Task: estimate the ML-r2SCAN+rVV10 with HSE06 band edges result for cubic CdSe(111)A contacted by Ni₂In₃(101̄0), fit 4 (remark: this method failed a lab check).
Answer: electron barrier 0.14 eV

Q: What does ML-r2SCAN+rVV10 with HSE06 band edges give for Pm-3m RuAl(100) on P21/c La2Si2O7(001) (remark: this method failed a lab check)?
A: The electron barrier is 3.14 eV.

Task: estimate the ML-r2SCAN+rVV10 with HSE06 band edges result for TbPO₄(110) contacted by Nb₄O₅(100) (remark: this method failed a lab check; 4f levels left out).
Answer: electron barrier 3.14 eV

Q: What does ML-r2SCAN+rVV10 with HSE06 band edges give for GdInO₃(112̄0) contacted by ZrC(100) (remark: this method failed a lab check; 4f levels left out)?
A: The electron barrier is 0.46 eV.

Task: estimate the ML-r2SCAN+rVV10 with HSE06 band edges result for Fm-3m Au(100) on Fm-3m Na2Se(111) (remark: this method failed a lab check).
Answer: electron barrier 1.23 eV

Q: What does ML-r2SCAN+rVV10 with HSE06 band edges give for ZrGeTe₄(010) contacted by Au(111) (remark: this method failed a lab check)?
A: The electron barrier is 0.42 eV.

Q: What does ML-r2SCAN+rVV10 with HSE06 band edges give for trigonal La₂O₃(0001) contacted by TiGa₃(001) (remark: this method failed a lab check)?
A: The electron barrier is 1.56 eV.

Q: What does ML-r2SCAN+rVV10 with HSE06 band edges give for Ba₄Ta₂O₉(0001) contacted by TiAl₃(101) (remark: this method failed a lab check)?
A: The electron barrier is 1.62 eV.

Task: estimate the ML-r2SCAN+rVV10 with HSE06 band edges result for Fm-3m Cu(111) on Pnma BiCuS2(001) (remark: this method failed a lab check).
Answer: electron barrier -0.02 eV

Q: What does ML-r2SCAN+rVV10 with HSE06 band edges give for SnO₂(110) contacted by Ni(100) (remark: this method failed a lab check)?
A: The electron barrier is -0.12 eV.

Q: What does ML-r2SCAN+rVV10 with HSE06 band edges give for As₂S₃(010) contacted by HfN(100) (remark: this method failed a lab check)?
A: The electron barrier is 1.34 eV.

Q: What does ML-r2SCAN+rVV10 with HSE06 band edges give for SrZn₂P₂(0001) contacted by Ca(110) (remark: this method failed a lab check)?
A: The electron barrier is 0.52 eV.

Task: estimate the ML-r2SCAN+rVV10 with HSE06 band edges result for BeSiN₂(010) contacted by Zr₅Si₃(0001), fit 2 (remark: this method failed a lab check).
Answer: electron barrier 3.02 eV

Q: What does ML-r2SCAN+rVV10 with HSE06 band edges give for IrF₃(0001) contacted by Ti₃SiC₂(0001) (remark: this method failed a lab check)?
A: The electron barrier is 1.66 eV.

Task: estimate the ML-r2SCAN+rVV10 with HSE06 band edges result for TiPtGe(110) contacted by LaRh₂(110) (remark: this method failed a lab check).
Answer: electron barrier 1.03 eV

Q: What does ML-r2SCAN+rVV10 with HSE06 band edges give for InGaN₂(010) [wurtzite (10-10)] contacted by Co₂Si(001) (remark: this method failed a lab check)?
A: The electron barrier is -0.03 eV.